Task: estimate the ML-r²SCAN result for RaNb<sub>2</sub>O<sub>6</sub> (radium niobium oxide) (space group Cmcm).
Answer: average lattice thermal conductivity κ<sub>L</sub> at room temperature without isotope scattering (Boltzmann transport equation, r2SCAN) 2.7 W/m-K

Task: estimate the ML-r²SCAN result for SrMg5O6 (space group C2/m).
Answer: high-frequency dielectric constant ε<sub>∞</sub> (r2SCAN) 3.3

Q: What does ML-r²SCAN give for a neutral Nb vacancy in Nb3S (space group Pm-3n) (Nb-rich)?
A: The defect formation energy is 1.7 eV.

Q: What does ML-r²SCAN give for a V<sub>2</sub>C contact to β-Ga<sub>2</sub>O<sub>3</sub>(100)?
A: The specific interface energy γ<sub>i</sub> is 0.4 J m-2.